Estimates, from a fitted model

Columns: ML-estimated optical refractive index; ML-estimated bulk modulus [GPa]; ML-estimated forbidden gap [eV]
Rb2PtBr6 is 2.06 13.9 1.8
cubic Cl3CsZn (Pm-3m) is 1.73 28.1 5.9
Tl4Mo2AsBr3O9 is 2.09 27.0 2.8
CsTaBeF8 is 1.41 15.5 7.4
CdBrF is 1.85 40.4 4.7
Li5Al3F14 is 1.37 59 12.1
TiTl2PdF6 is 1.94 43.5 2.0
NaInAg2F6 is 1.53 52 3.8
LiBrO3 is 1.71 30.4 5.7
Y2Ta2Tl2S4O21 is 1.82 55 4.2
N0.6F1.4 is 1.37 6.0 6.2
SiGa2Te is 3.52 60 1.4
CdPd2F4 is 1.88 85 2.0
KFeGe3O8 is 1.74 61 3.1
CrF6NaPb is 1.57 46.5 3.7
LiMnF3 is 1.45 74 7.2
SrTb2Br2O9 is 1.77 69 4.5
Ca2BN2I is 1.96 52 4.0
PrSeI is 2.48 32.4 2.5
Co2H8S3Br2O12 is 1.65 30.7 3.6
Fe0.975Mn0.018Mg0.0025Li0.0025Ca0.002CO3 is 1.83 118 3.4
monoclinic NaSr0.8Mg0.2GeHO4 (P21) is 1.66 65 5.0
Sr3Al2Ti3O12 is 2.09 159 3.5
K2RbGa2B3O9 is 1.58 45.8 4.5
MoC3OS2Br7 is 2.16 10.2 1.9
CsBa3AuC5N8 is 1.81 32.7 3.5
Cu2PbBr4 is 2.31 18.6 2.5
Rb2CuI4(H2O)2 is 1.83 13.1 2.8
NiSn2I4NF9 is 1.82 18.2 2.2
Sr0.175Sm0.0055Pb0.5465Cd0.273F2 is 1.68 65 5.6
tetragonal MnClF (P4/nmm) is 1.65 52 7.3
In2SbCl9 is 1.85 14.1 3.9